Approximate values from a learned model for materials that may not exist:

Task: estimate the ML-DFT (r2SCAN) result for Mg3In2Si3O12 (space group Ia-3d).
Answer: widest phonon gap 186 cm-1

Q: What does ML-DFT (r2SCAN) give for magnesium tungstate (MgWO4) (space group Pnc2)?
A: The widest phonon gap is 28 cm-1.

Task: estimate the ML-r2SCAN+rVV10 result for Mg25Si5Sb6As4 (space group P2).
Answer: widest phonon gap 8 cm-1

Task: estimate the ML-r2SCAN+U result for TcSbH4 (space group Cmmm).
Answer: widest phonon gap 833 cm-1

Task: estimate the ML-r2SCAN+rVV10 result for VOF3 (space group P-3m1).
Answer: widest phonon gap 219 cm-1

Q: What does ML-DFT (r2SCAN) give for Ni3CrS6 (space group R-3)?
A: The widest phonon gap is 15 cm-1.

Q: What does ML-r2SCAN+rVV10 give for Ba2In4Te8Se (space group Cm)?
A: The widest phonon gap is 13 cm-1.

Q: What does ML-r2SCAN+rVV10 give for GaPSb (space group R-3m)?
A: The widest phonon gap is 50 cm-1.

Q: What does ML-r2SCAN+rVV10 give for BeCdSn2As4 (space group I-4)?
A: The widest phonon gap is 196 cm-1.

Task: estimate the ML-r2SCAN+rVV10 result for LiScP2Se6 (space group P-31c).
Answer: widest phonon gap 114 cm-1

Task: estimate the ML-r2SCAN+U result for Mn2(ClPO3)Br2 (space group Pnma).
Answer: widest phonon gap 296 cm-1

Task: estimate the ML-DFT (r2SCAN) result for MgPdBi (space group F-43m).
Answer: widest phonon gap 36 cm-1